Estimated by a model fitted to DFT

| crystal | symmetry | case | theory | migration barrier [eV] |
|---|---|---|---|---|
| anatase titania | #141 | migration of the platinum interstitial, neutral | ML-predicted HSE06 | 1.33 |